amorphous NbZnOx (Nb:Zn = 95:5) by ML-DFT (r2SCAN) (remark: a learned potential made the glass) => ε(0) 24
Ag2PbGeSe4 (I222) by ML-hybrid DFT (HSE06) => high-frequency dielectric constant ε_∞ 9
ZnCdSe (18.75% Zn)/In₀.₉₃₇₅Ga₀.₀₆₂₅As₀.₁₂₅P₀.₈₇₅ heterojunction, coherently strained to (001)-oriented InP₀.₉₃₇₅Sb₀.₀₆₂₅ by ML-HSE06 + spin-orbit coupling (remark: this method failed a lab check) => CBO (second layer relative to the first layer) 0.1 eV
Ca₅Sm₂Co (P2₁/m, monoclinic), (100) face by ML-DFT (PBEsol) => electron work function 2.8 eV
amorphous Sb11Ge19Se70 by ML-r²SCAN with HSE06's shift (remark: a learned potential made the glass; this method failed a lab check) => estimated Tauc gap 1.7 eV
Ti₆Sb₂S (P6̄2m, hexagonal) by ML-DFT (r2SCAN) => formation energy per atom -0.7 eV per atom
amorphous Si13Sb14S73 by ML-r²SCAN+D3 (remark: a learned potential made the glass) => formation energy E_f -0.3 eV per atom
Rb₃RhF₆ (C2/m, monoclinic) by ML-hybrid DFT (HSE06) => estimated E_g 4.8 eV
ZrPb₂O₇·2H₂O (P1̄, triclinic) by ML-DFT (r2SCAN) => bulk elastic modulus 72 GPa
Ca₂SnMoO₆ (P2₁/c, monoclinic) by ML-DFT (r2SCAN) => formation energy per atom -2.5 eV per atom
ordered Ba₀.₅Ca₀.₅O (R3̄m, rhombohedral), La dopant on a Ba site (LaBa) by an ML model of the study of a defect (r²SCAN, against HSE06's band edges, with one trapped carrier's self-interaction removed) (remark: further charges may be stable) => defect formation energy E_f (E_F at midgap, most favorable chemical potentials) -1.8 eV
InAsP (50% P)/Al₀.₀₆₂₅Ga₀.₉₃₇₅As₀.₇₅Sb₀.₂₅ heterojunction, coherently strained to (001)-oriented GaAs by ML-HSE06 + spin-orbit coupling (remark: this method failed a lab check) => CBO (second layer relative to the first layer) 0.4 eV
ordered Na₀.₅Li₀.₅Ca₂AlS₄ (C222₁, orthorhombic) by ML-DFT (r2SCAN) => estimated E_g 3.4 eV
amorphous yttrium silicon titanium oxynitride (Y₀.₇₁Si₀.₁₉Ti₀.₁O₁.₄₁N₀.₁₅₇) by an ML model of a learned potential => specific mass 4.6 g/cm3
GeAs2S6 (R3) by ML-hybrid DFT (HSE06) => estimated E_g 1.6 eV
NaMgAs (001)/PbTi₃O₇ (100) heterojunction by ML-r²SCAN+rVV10 with HSE06 band edges => VBO (film relative to the substrate) 2.2 eV
Sr6Nb2O11 (P1) by ML-DFT (r2SCAN) => estimated E_g 3.9 eV
In₅Sb₁₁Te₃S₂₁ (Cmc2₁, orthorhombic), (011) face, from the bulk band edges by ML-hybrid DFT (HSE06) => IP 6.0 eV
CaCl₂ (Pnma, orthorhombic), (101) face, from the bulk band edges by ML-hybrid DFT (HSE06) => IP 8.8 eV
SrSnO₃/SrSn₀.₇₅Ti₀.₂₅O₃ heterojunction, coherently strained to (001)-oriented Ba₀.₅Sr₀.₅ZrO₃ by an ML model of a dielectric-dependent hybrid + spin-orbit coupling (remark: this method failed a lab check) => CBO (second layer relative to the first layer) 1.0 eV
bilayer of Pb₃As₂Te₆ by ML-r²SCAN+rVV10 (remark: this method failed a lab check) => separation work 0.35 J/m^2
YB₄ (100)/CaCrO₄ (100) interface by ML-r²SCAN+rVV10 (remark: this method failed a lab check) => interface separation energy 2.0 J/m^2
Pt, Fe at infinite dilution by ML-DFT (r2SCAN) => solution energy relative to the elemental solute -1.4 eV
SrZr₀.₅Ti₀.₅O₃/KNbO₃ heterojunction, coherently strained to (001)-oriented BaHf₀.₅Ge₀.₅O₃ by an ML model of a dielectric-dependent hybrid + spin-orbit coupling (remark: this method failed a lab check) => CBO (second layer relative to the first layer) -1.4 eV